amorphous LaBON (23.5 at.% La, 20 at.% B, 39 at.% O and 17.5 at.% N) by ML-r2SCAN+rVV10 (remark: a learned potential made the glass) => Young's modulus E 72 GPa
amorphous silicon zirconium aluminum oxide (Zr/(Si+Zr+Al) = 0.3, Al/(Si+Zr+Al) = 0.06) by ML-r2SCAN+rVV10 (remark: a learned potential made the glass) => Young's modulus E 74 GPa
melt-quenched amorphous GaInOx (Ga:In = 53:47) by ML-r2SCAN+rVV10 (remark: a learned potential made the glass) => Young's modulus E 113 GPa
amorphous B–N (68 at.% B and 32 at.% N, 1.868 g/cc) by ML-r2SCAN+rVV10 (remark: a learned potential made the glass) => Young's modulus E 164 GPa
amorphous As40P14Sb46 by ML-r2SCAN+rVV10 (remark: a learned potential made the glass) => Young's modulus E 31.9 GPa
amorphous indium barium zinc oxide (Ba/(In+Ba+Zn) = 0.34, Zn/(In+Ba+Zn) = 0.2) by ML-r2SCAN+rVV10 (remark: a learned potential made the glass) => Young's modulus E 63 GPa
amorphous YON (46.7 at.% Y, 19.7 at.% O and 33.6 at.% N) by ML-r2SCAN+rVV10 (remark: a learned potential made the glass) => Young's modulus E 100 GPa
amorphous Te80Y20 oxide by ML-r2SCAN+rVV10 (remark: a learned potential made the glass) => Young's modulus E 47.6 GPa
amorphous Si–As–Se (52 at.% Si, 13 at.% As and 35 at.% Se) by ML-r2SCAN+rVV10 (remark: a learned potential made the glass) => Young's modulus E 40.4 GPa
amorphous boron silicon aluminum oxide (Si/(B+Si+Al) = 0.21, Al/(B+Si+Al) = 0.18) by ML-r2SCAN+rVV10 (remark: a learned potential made the glass) => Young's modulus E 41.5 GPa
amorphous SiN (atomic ratio Si:N = 66:34, 2.550 g/cc) by ML-r2SCAN+rVV10 (remark: a learned potential made the glass) => Young's modulus E 161 GPa
amorphous germanium tin tungsten oxide (Sn/(Ge+Sn+W) = 0.36, W/(Ge+Sn+W) = 0.1) by ML-r2SCAN+rVV10 (remark: a learned potential made the glass) => Young's modulus E 67 GPa